ML-r2SCAN gives MnV₃B₃H in Fmm2 a bulk modulus K of 240 GPa. ML-r2SCAN predicts that Pr₂MgIr₂ in P4/mbm has a bulk modulus K of 92 GPa. ML-r2SCAN gives Ir₂Ru₃ in I4/mmm a bulk modulus K of 351 GPa. ML-r2SCAN gives Cu₂PSe₄ in I4̄2m a bulk modulus K of 36.6 GPa.